Values estimated by a neural network for possibly hypothetical materials.

BiOBr monolayer supported on As(0001) / ML-r2SCAN+rVV10 / rigid work of separation: 0.24 J/m²
WSSe monolayer (S side down) supported on NbSe<sub>2</sub> / ML-r2SCAN+rVV10 / rigid work of separation: 0.30 J/m²